Approximate values: calculated results with some random noise added.

The upper bound for the barrier height of long-range 3-D migration for potassium hopping between interstitial positions in 4H-carborundum (singly positive) (remark: r2SCAN's barrier changed by -0.42 eV from the smaller supercell to the larger, so it may not be converged in the cell's size; At the highest saddle the closed shell isn't the lowest electronic state), according to approximate r2SCAN, is 3.3 eV.
Here the upper bound for the barrier height of long-range 3-D migration for tungsten hopping between interstitial positions in ordered ferroelectric hafnium zirconate (doubly positive) is given by approximate r2SCAN as about 3.81 eV.
The value we adopt for the approximate r2SCAN upper bound for the barrier height of long-range 3-D migration of In migration by the interstitial mechanism in ZnO (P63mc, wurtzite, charge +3) (remark: r2SCAN's barrier changed by +0.34 eV from the smaller supercell to the larger, so it may not be converged in the cell's size) is 1.95 eV.
Approximate r2SCAN upper bound for the barrier height of long-range 3-D migration for sulfur hopping between interstitial positions in monoclinic zirconium oxide (doubly negative) (remark: r2SCAN's barrier changed by +0.90 eV from the smaller supercell to the larger, so it may not be converged in the cell's size; The r2SCAN search in 240 sites also met a path whose top is at only about 1.1 eV): about 3.53 eV.
Property: upper bound for the barrier height of long-range 3-D migration; system: silicon-vacancy-assisted migration of silicon-site arsenic in 4H-carborundum (doubly negative, unpaired electrons: 1); approximate r2SCAN value: about 3.57 eV.
The approximate r2SCAN result for the upper bound for the barrier height of long-range 3-D migration of titanium-vacancy-assisted migration of titanium-site ruthenium in C54 titanium disilicide is about 4.75 eV.
Approximate r2SCAN predicts the upper bound on the migration barrier in the (0 0 1) plane for S migration by the interstitial mechanism in InGaZnO4 (P2/m, ordered crystalline, charge +2) to be 1.40 eV.
Within the approximate r2SCAN approximation, the upper bound for the barrier height of long-range 3-D migration for calcium hopping between interstitial positions in rhombohedral lanthanum aluminum oxide (doubly positive) takes the value about 1.57 eV.
Using approximate r2SCAN, we find that the upper bound for the barrier height of long-range 3-D migration for hydrogen hopping between interstitial positions in Ru (elemental ruthenium) is 0.52 eV.
Method: approximate r2SCAN; property: upper bound for the barrier height of long-range 3-D migration; structure: zirconium-vacancy-assisted migration of zirconium-site gallium in monoclinic zirconium oxide (net charge -5) (remark: The guest and the vacancy have formal charges of one sign, so they may repel, and be kept together only by the definition); value: about 2.72 eV.
As for calcium hopping between interstitial positions in AlN (aluminium nitride) (doubly positive), the upper bound for the barrier height of long-range 3-D migration with approximate r2SCAN comes out at about 2.08 eV.
Approximate r2SCAN upper bound for the barrier height of long-range 3-D migration for Al migration by the vacancy mechanism in TiSi2 (Fddd, C54, on Ti's site, paired with a vacancy of Ti): about 3.9 eV.
The approximate r2SCAN prediction for the upper bound for the barrier height of long-range 3-D migration of manganese hopping between interstitial positions in monoclinic zirconium oxide (doubly positive, unpaired electrons: 3) (remark: If the spin changes on the way, to 5 unpaired electrons, the barrier in r2SCAN could be as low as 2.84 eV; If the spin changes on the way, to 5 unpaired electrons, the barrier in HSE06 could be as low as 2.46 eV) is 3.13 eV.
Going by approximate r2SCAN, the upper bound for the barrier height of long-range 3-D migration for C migration by the interstitial mechanism in HfSiO4 (I41/amd, zircon-type, charge +4) should be about 2.95 eV.
